# Approximate values from a learned model for known or invented materials

According to ML-r²SCAN+D3, amorphous Ga$_{17}$Te$_{12}$Se$_{71}$ (at.%) (remark: a learned potential made the glass) has a predicted band gap excluding tail states of 1.16 eV.
According to ML-HSE06, amorphous Si$_{0.8}$Y$_{0.15}$Ti$_{0.05}$O$_{0.963}$N$_{0.642}$ (remark: a learned potential made the glass) has a predicted band gap including tail states of 3.53 eV.
At the ML-r²SCAN+D3 level, amorphous Ga$_{11}$As$_{11}$Se$_{56}$S$_{22}$ (at.%) (remark: a learned potential made the glass) shows a predicted band gap excluding tail states of 1.45 eV.
According to ML-HSE06, amorphous (Sc$_2$O$_3$)$_{0.314}$(TiO$_2$)$_{0.429}$(Ta$_2$O$_5$)$_{0.114}$(GeO$_2$)$_{0.143}$ (remark: a learned potential made the glass) has a predicted band gap including tail states of 4.42 eV.
At the ML-r²SCAN level, amorphous As63Hf24Sc13 oxynitride with 8% N (remark: a learned potential made the glass) shows a predicted band gap including tail states of 3.22 eV.
According to ML-r²SCAN, amorphous Sb86Y14 oxynitride with 26% N (remark: a learned potential made the glass) has a predicted band gap including tail states of 2.15 eV.
At the ML-HSE06 level, amorphous Sb77La16Ta7 oxide (remark: a learned potential made the glass) shows a predicted band gap including tail states of 3.78 eV.
At the ML-r²SCAN level, amorphous (SiO$_2$)$_{0.942}$(Sc$_2$O$_3$)$_{0.058}$ (remark: a learned potential made the glass) shows a predicted band gap including tail states of 4.78 eV.
According to ML-HSE06, amorphous Ge$_{19}$Si$_{22}$Sb$_{10}$Se$_8$S$_{41}$ (at.%) (remark: a learned potential made the glass) has a predicted band gap excluding tail states of 2.19 eV.
According to ML-r²SCAN+D3, amorphous Ge$_{27}$Sb$_{32}$Te$_9$Se$_{32}$ (at.%) (remark: a learned potential made the glass) has a predicted band gap excluding tail states of 1.12 eV.
According to ML-r²SCAN, amorphous (Al$_2$O$_3$)$_{0.363}$(SiO$_2$)$_{0.519}$(Ta$_2$O$_5$)$_{0.119}$ (remark: a learned potential made the glass) has a predicted band gap including tail states of 3.90 eV.
At the ML-HSE06 level, amorphous As94Sr6 oxynitride with 37% N (remark: a learned potential made the glass) shows a predicted band gap including tail states of 3.20 eV.
At the ML-r²SCAN+D3 level, amorphous Ge30As31Se30Te9 (remark: a learned potential made the glass) shows a predicted band gap excluding tail states of 1.28 eV.
According to ML-r²SCAN, amorphous (SiO$_2$)$_{0.699}$(Y$_2$O$_3$)$_{0.227}$(TiO$_2$)$_{0.074}$ (remark: a learned potential made the glass) has a predicted band gap including tail states of 3.59 eV.
According to ML-HSE06, amorphous As85Sc15 oxide (remark: a learned potential made the glass) has a predicted band gap including tail states of 4.55 eV.
At the ML-r²SCAN level, amorphous Si63Al37 oxide (remark: a learned potential made the glass) shows a predicted band gap including tail states of 4.72 eV.